Estimated by a model fitted to DFT

Compound & Functional & Work of separation [J/m²] \\
\hline
cubic TaIr$_{3}$ (111) on orthorhombic Co$_{2}$Si (001) & surrogate r2SCAN+rVV10 & 4.76 \\
L21 Co$_{2}$FeAl (110) on γ′-Cu$_{3}$Al (100) & surrogate r2SCAN+rVV10 & 3.57 \\